Approximate values from a learned model for materials that may not exist

[ML-r2SCANh] La₇ScTe₆N₄ (space group Pnma): electronic contribution to the dielectric constant = 7.86
[ML-DFT-r2SCAN] intermetallic Au₄ScRu₅ (space group P4/mmm): ΔEf = 0.00 eV atom⁻¹
[ML-DFT-r2SCAN] V₄Zn₃CdO₁₄ (vanadium zinc cadmium oxide) (space group P1), (110) slab, from the bulk band edges: E_vac − E_VBM = 7.81 eV
[ML-r2SCAN+rVV10 with HSE06 band edges] GaP (gallium phosphide) (space group F4̄3m), C_P center (remark: further charges may be stable): acceptor ionization energy (0/−) = 0.04 eV
[ML-r2SCAN+D4] Y6CoTe5 (space group P-3m1): incompressibility = 57 GPa
[ML-DFT-r2SCAN] YMg (space group Cmcm): average linear thermal expansivity at room temperature = 13.7 ×10⁻⁶ K⁻¹
[ML-DFT-r2SCAN] NaSc₂Au₂S₂ (sodium scandium gold sulfide) (space group R3̄m): predicted electronic band gap = 0.00 eV
[an ML model of a dielectric-dependent hybrid + SOC] β-Ga₁.₅In₀.₅O₃–β-Al₀.₅In₀.₂₅Ga₁.₂₅O₃ heterointerface, pseudomorphic on β-Al₀.₂₅Ga₁.₇₅O₃(2̄01) (remark: this method failed a lab check): conduction-band edge of β-Al₀.₅In₀.₂₅Ga₁.₂₅O₃ above that of β-In₀.₅Ga₁.₅O₃ = 0.47 eV